Estimated by a model fitted to DFT

crystal  space group  case  method  remark  result
monoclinic HfO2  P21/c  Ti_Hf-Cu_i pair  ML-estimated HSE06  shallow levels aren't counted  +3/+2 thermodynamic level (from VBM) 0.71 eV
c-In2O3  -  1NN complex of a single As atom replacing O with N occupying one O site  ML-predicted HSE06  shallow levels aren't counted  +2/0 ionization level above the VBM 2.17 eV
3C-SiC  -  Cl on the C sublattice immediately neighbouring the Li-on-C substitution  estimated HSE06  shallow levels aren't counted  +1/0 thermodynamic level (from VBM) 1.95 eV
alpha-quartz SiO2  P3221  substitutional As on the Si site paired with the Fe-on-Si substitution at nearest-neighbour distance  ML-HSE06  shallow levels aren't counted  energy of the +1/0 transition above the valence band top 1.12 eV